Estimates, from a fitted model

Each compound, then its ML-estimated Debye temperature [K]
Si4 Ta3 | 468
Sm2Zn(SO4)2(SeO3)2 | 315
Al4 Li2 Pt5 Y9 | 249
Ca3 O6 Pt1 Zn1 | 438
TeGa5 (space group I4/mcm) | 236
Ag1 Hg2 S4 Sb1 | 153
GaAs0.36P0.64 | 398
B2 Li3 | 606